Estimated by a model fitted to DFT

{"formula": "film of hexagonal La(0001) on NbAs(101)", "xc": "ML-r2SCAN+rVV10", "work of separation W_sep [J m⁻²]": 2.98}
{"formula": "film of Li2S(110) on BaSiF6(11-20)", "xc": "ML-r2SCAN+rVV10", "work of separation W_sep [J m⁻²]": 0.38}
{"formula": "film of AgLaOS(001) on Al4C3(0001)", "xc": "ML-r2SCAN+rVV10", "work of separation W_sep [J m⁻²]": 1.34}
{"formula": "film of cubic GeTe(110) on Si2CN4(100)", "xc": "ML-r2SCAN+rVV10", "work of separation W_sep [J m⁻²]": 0.62}
{"formula": "Pnma PtGe(001) on I-42d AgAlTe2(101)", "xc": "ML-r2SCAN+rVV10", "remark": "this method failed a lab check: work of separation", "work of separation W_sep [J m⁻²]": 1.02}
{"formula": "film of Pb(111) on CaSb2O6(10-11)", "xc": "ML-r2SCAN+rVV10", "remark": "this method failed a lab check: work of separation", "work of separation W_sep [J m⁻²]": 0.9}
{"formula": "Pm-3m Pd3Sn(100) on I41/amd Mo2N(001)", "xc": "ML-r2SCAN+rVV10", "work of separation W_sep [J m⁻²]": 3.45}
{"formula": "film of Ni2Si(001) on KAlF4(001)", "xc": "ML-r2SCAN+rVV10", "remark": "this method failed a lab check: work of separation", "work of separation W_sep [J m⁻²]": 0.29}